Estimates from a network trained on simulations

compound & symmetry & theory & remark & result \\
\hline
NMn2B2 & No. 139 & ML-DFT-r2SCAN & - & E-modulus 379 GPa \\
31.2Ta2O5–28.8Al2O3–40ZrO2 glass (mol%) & - & ML-r2SCAN+rVV10 & a learned potential made the glass & average number of nearest neighbors per cation 5.5 \\
Sc2Ta2W3Re2 & P-3m1 & ML-DFT-r2SCAN & - & Debye temperature from the mean phonon frequency 320 K \\
Sc4TbKS8 & No. 70 & ML-DFT-HSE06 & 4f levels left out & estimated direct gap Eg^dir 2.4 eV \\